Neural-network predictions for known or invented materials

the Ti2ZnAlN (01-11) surface (space group P3m1) was studied in ML-DFT (r2SCAN), where its electron work function equals 3.99 eV.
the Mo3Al2 (301) surface (space group P4/mbm) was studied in ML-DFT (r2SCAN), where its electron work function equals 4.44 eV.
The (01-15) surface of Mo2ZnAl3 (space group R-3m) was studied in ML-DFT (r2SCAN), where its electron work function equals 4.45 eV.
the Sr3Sc4O8 (312) surface (space group C2/m) was studied in ML-DFT (r2SCAN), where its electron work function equals 2.77 eV.
Within ML-DFT (r2SCAN), the RbPtNb6 (102) surface (space group P4/mmm) is found to have an electron work function of 3.22 eV.
Within ML-DFT (r2SCAN), the (100) surface of Ti8Rh3Pd (space group P4/mmm) is found to have an electron work function of 3.70 eV.
Within ML-r²SCAN+rVV10, the (30-31) surface of ThIn3 (space group P63/mmc) is found to have an electron work function of 3.91 eV.
the Sr2ZnIn8 (110) surface (space group P4/mmm) was studied in ML-DFT (r2SCAN), where its electron work function equals 3.61 eV.
the CdZr3N4 (211) surface (space group I4/mmm) was studied in ML-DFT (r2SCAN), where its electron work function equals 2.90 eV.
Within ML-DFT (r2SCAN), the (010) surface of ScPt5 (space group Cmmm) is found to have an electron work function of 5.33 eV.
Within ML-r²SCAN+rVV10, the (010) surface of La5Mg3Ga2Rh5 (space group Cm) is found to have an electron work function of 3.25 eV.
The (031) surface of Au5OBi4 (space group Immm) was studied in ML-DFT (r2SCAN), where its electron work function equals 4.21 eV.